## Pt2VAu in I4/mmm, Au and V on each other's sites, charge: 0
ML-r2SCAN results
ΔE for site exchange of a nearby atom pair: 0.56 eV

## Cr₂P in Pnma, P/Cr site exchange, charge: 0
ML-r2SCAN results
ΔE for site exchange of a nearby atom pair: 3.51 eV